Estimates for ideal, clean interfaces

## I4/mmm HfH2(112) on Fm-3m CaF2(111)
estimated r2SCAN+rVV10 results
remark: this method failed a lab check: work of separation
work per unit area to separate the interface into two free surfaces: 1.1 J/m²

## orthorhombic BiTi₈O₇(010) on cubic MgSe(100)
estimated r2SCAN+rVV10 results
remark: this method failed a lab check: work of separation
work per unit area to separate the interface into two free surfaces: 0.77 J/m²

## P63/mmc Dy(10-11) on Pmc21 AlInN2(010) [wurtzite (10-10)]
estimated r2SCAN+rVV10 results
remark: this method failed a lab check: work of separation
work per unit area to separate the interface into two free surfaces: 3.2 J/m²

## L12 HfIr₃(111) on monoclinic Nb₂O₅(100)
estimated r2SCAN+rVV10 results
remark: this method failed a lab check: work of separation
work per unit area to separate the interface into two free surfaces: 2.13 J/m²

## R-3m MoB2(10-14) on Fddd Ag2SO4(011)
estimated r2SCAN+rVV10 results
remark: this method failed a lab check: work of separation
work per unit area to separate the interface into two free surfaces: 1.54 J/m²

## Fm-3m Co(100) on P41212 TeO2(100)
estimated r2SCAN+rVV10 results
remark: this method failed a lab check: work of separation
work per unit area to separate the interface into two free surfaces: 1.14 J/m²

## cubic Ca(111) on cubic VN(100)
estimated r2SCAN+rVV10 results
work per unit area to separate the interface into two free surfaces: 1.43 J/m²

## Pbam Ti9Se2(010) on P4/mcc TaTe4(100)
estimated r2SCAN+rVV10 results
work per unit area to separate the interface into two free surfaces: 1.48 J/m²

## V₂C(110) (ζ-Fe2N structure)–Al(001) interface
estimated r2SCAN+rVV10 results
remark: this method has passed no lab check, and failed one on pairs that react
reversible work per unit area to separate the interface into two free surfaces: 3.84 J/m²

## hexagonal K₃P(101̄0) on hexagonal InGaO₃(0001)
estimated r2SCAN+rVV10 results
work per unit area to separate the interface into two free surfaces: 1.55 J/m²

## Pmmn Cu3Al(100) on I4/mmm Ca4As2O(103)
estimated r2SCAN+rVV10 results
remark: this method failed a lab check: work of separation
work per unit area to separate the interface into two free surfaces: 1.78 J/m²

## AlB2-type YbSi₂(101̄1) on cubic GaAs(110)
estimated r2SCAN+rVV10 results
remark: this method failed a lab check: work of separation
work per unit area to separate the interface into two free surfaces: 1.24 J/m²

## hexagonal Zr₅Al₃C(101̄0) on cubic ScPd₃(110)
estimated r2SCAN+rVV10 results
work per unit area to separate the interface into two free surfaces: 3.91 J/m²

## Td-WTe₂(001) on orthorhombic CaSO₄(001)
estimated r2SCAN+rVV10 results
remark: this method failed a lab check: work of separation
work per unit area to separate the interface into two free surfaces: 0.23 J/m²

## orthorhombic IrGe(011) on perovskite Ti₃AlN(110)
estimated r2SCAN+rVV10 results
work per unit area to separate the interface into two free surfaces: 4.4 J/m²

## Pm-3m HoMg(110) on R-3m Ba3P2O8(0001)
estimated r2SCAN+rVV10 results
remark: this method failed a lab check: work of separation
work per unit area to separate the interface into two free surfaces: 0.66 J/m²

## Fm-3m NaI(110) on F-43m InSb(110)
estimated r2SCAN+rVV10 results
work per unit area to separate the interface into two free surfaces: 0.48 J/m²

## L12 CuAu₃(110) on α-Al(111)
estimated r2SCAN+rVV10 results
work per unit area to separate the interface into two free surfaces: 2.7 J/m²

## hexagonal VB₂(101̄1) on orthorhombic Ag₂SO₄(001)
estimated r2SCAN+rVV10 results
remark: this method failed a lab check: work of separation
work per unit area to separate the interface into two free surfaces: 1.34 J/m²

## C40 TaGe₂(101̄1) on tetragonal FeNi(100)
estimated r2SCAN+rVV10 results
work per unit area to separate the interface into two free surfaces: 3.58 J/m²

## Ta(110) on W-ended W2B(001) (CuAl2 structure)
estimated r2SCAN+rVV10 results
remark: this method has passed no lab check, and failed one on pairs that react
reversible work per unit area to separate the interface into two free surfaces: 6.11 J/m²

## fluorite-type HgF₂(111) on tetragonal Sr₄P₂O(110)
estimated r2SCAN+rVV10 results
work per unit area to separate the interface into two free surfaces: 2.33 J/m²

## P63/mmc Zr3Al3C5(0001) on P63/mmc Li3As(0001)
estimated r2SCAN+rVV10 results
remark: this method failed a lab check: work of separation
work per unit area to separate the interface into two free surfaces: 1.02 J/m²

## cubic RbCl(100) on cubic LiBr(110)
estimated r2SCAN+rVV10 results
work per unit area to separate the interface into two free surfaces: 0.25 J/m²